# Properties predicted by machine learning

We ran ML-DFT (r2SCAN) on the Nb₅PaO₁₅ (100) surface (space group P1̄, triclinic) and found that its valence band maximum below the vacuum level is 7.35 eV.

We ran ML-r2SCAN+rVV10 on the PtGa₂SiS₆ (111) surface (space group P4̄, tetragonal) and found that its valence band maximum below the vacuum level is 5.86 eV.

We ran ML-r2SCAN+rVV10 on the KInSe₂ (100) surface (space group Pna2₁, orthorhombic) and found that its valence band maximum below the vacuum level is 5.11 eV.

We ran ML-DFT (r2SCAN) on the (011) surface of Ba3TcO4S (space group Pnma) and found that its valence band maximum below the vacuum level is 2.15 eV.

We ran ML-DFT (r2SCAN) on the HgCdZn₂S₄ (102) surface (space group I4̄2m, tetragonal) and found that its valence band maximum below the vacuum level is 6.17 eV.

When the Mg₃NpCu₃ClO₈ (110) surface (space group P1̄, triclinic) is calculated with ML-r2SCAN+U+rVV10, the valence band maximum below the vacuum level is 5.65 eV.

We ran ML-r2SCAN+rVV10 on the B₂O₂S (111̄) surface (space group C2, monoclinic) and found that its valence band maximum below the vacuum level is 6.85 eV.

We ran ML-DFT (r2SCAN) on the ZnZrNb₂O₈ (110) surface (space group P2, monoclinic) and found that its valence band maximum below the vacuum level is 7.76 eV.

When the Cs₃Ca₂SbPb₄SeS₉ (013) surface (space group P1, triclinic) is calculated with ML-r2SCAN+rVV10, the valence band maximum below the vacuum level is 4.26 eV.

We ran ML-r2SCAN+rVV10 on the CaMnSiO₅ (131̄) surface (space group C2/c, monoclinic) and found that its valence band maximum below the vacuum level is 6.38 eV.

When the Tl₂SBr₄ (101) surface (space group I4/mmm, tetragonal) is calculated with ML-DFT (r2SCAN), the valence band maximum below the vacuum level is 6.09 eV.

When the AgHg₂AuSiSeS₄ (001) surface (space group P2₁, monoclinic) is calculated with ML-DFT (r2SCAN), the valence band maximum below the vacuum level is 5.78 eV.

We ran ML-DFT (r2SCAN) on the Mg₂Zn₂P₃ (111) surface (space group C2/m, monoclinic) and found that its valence band maximum below the vacuum level is 4.04 eV.

We ran ML-DFT (r2SCAN) on the Li₄Re₂O₉ (010) surface (space group Cmmm, orthorhombic) and found that its valence band maximum below the vacuum level is 6.98 eV.

We ran ML-DFT (r2SCAN) on the HfZrMo₆S₁₆ (001) surface (space group Fmmm, orthorhombic) and found that its valence band maximum below the vacuum level is 5.78 eV.

When the Al₃BiTe₆ (112̄0) surface (space group P3̄1c, trigonal) is calculated with ML-DFT (r2SCAN), the valence band maximum below the vacuum level is 5.58 eV.

When the (130) surface of ZnSc4Hf(NbO4)6 (space group Imm2) is calculated with ML-DFT (r2SCAN), the valence band maximum below the vacuum level is 7.11 eV.

When the AlInGaN₃ (011̄3) surface (space group P3̄m1, trigonal) is calculated with ML-DFT (r2SCAN), the valence band maximum below the vacuum level is 5.29 eV.

When the BaAs₂O₆ (111̄) surface (space group C2/m, monoclinic) is calculated with ML-DFT (r2SCAN), the valence band maximum below the vacuum level is 7.15 eV.

When the Hg₂Si₂Sb₃P (101) surface (space group C2, monoclinic) is calculated with ML-DFT (r2SCAN), the valence band maximum below the vacuum level is 4.86 eV.

When the As₂Sb₂TeSe₅ (11̄2) surface (space group P1̄, triclinic) is calculated with ML-r2SCAN+rVV10, the valence band maximum below the vacuum level is 5.31 eV.

We ran ML-r2SCAN+D4 on the (001) surface of LuSbSe3 (space group P21/m) and found that its valence band maximum below the vacuum level is 5.73 eV.

When the CsMgAlS₃ (110) surface (space group C222₁, orthorhombic) is calculated with ML-r2SCAN+rVV10, the valence band maximum below the vacuum level is 4.77 eV.

We ran ML-r2SCAN+rVV10 on the (110) surface of LiInGaSe3 (space group Pnnm) and found that its valence band maximum below the vacuum level is 5.47 eV.